Surrogate-model predictions

Q: What does estimated HSE06 give for substitutional Ca on the Si site paired with B at a site normally held by Si at nearest-neighbour distance in β-Si3N4?
A: The binding energy (positive if they attract) (Fermi level at the valence band's top) is 1.48 eV.

Task: estimate the ML-HSE06 result for a nearest-neighbor pair of Br at a C site and substitutional Al on the C sublattice in cubic diamond (C).
Answer: binding energy, neutral complex from neutral partners 4.67 eV

Task: estimate the estimated HSE06 result for the Ga_Al-N_O complex in α-Al2O3 (remark: shallow levels aren't counted).
Answer: transition level above valence band (+3/+1) 1.05 eV

Task: estimate the surrogate HSE06 result for Ga_int in the +3 charge state in ZrO2 (tetragonal).
Answer: activation energy for migration 1.98 eV